## ordered MgTe0.5Se0.5 (No. 122), H_i center, Δμ at the growth limit of lowest defect ΔH_f
ML-r²SCAN+rVV10 with HSE06 band edges results
remark: further charges may be stable
E_f(q = -1, E_F = E_VBM): 3.59 eV

## KPO3 (P21/c), Ba on K's site, in the growth that favours it most
ML-r²SCAN with HSE06 band edges results
remark: further charges may be stable
E_f(q = -1, E_F = E_VBM): 7.47 eV